Estimates, from a fitted model

Columns: ML-estimated band-gap energy [eV]; ML-estimated melting point [K]; ML-estimated static relative permittivity; ML-estimated thermal conductivity [W/(m K)]
Sn0.9232Ge0.0188Ga0.039Te is 0.28 928 130 1.71
CdHg3(SCl2)2 is 2.7 713 13 0.395
Nb2Tl2.4Rb0.6CuSe12 (P2_1/c) is 0.9 918 17 0.63
Ta0.95V0.05Cu3S4 is 2.6 1389 6.2 3.56
K3V2Br9 is 1.9 799 7.4 0.73
KHI2F9.6Cl2.4 is 3.9 355 6.9 0.55
AgGa5Te8 is 1.1 1077 12 1.54
Cs3ScAs2O8 is 5.2 1476 10 1.49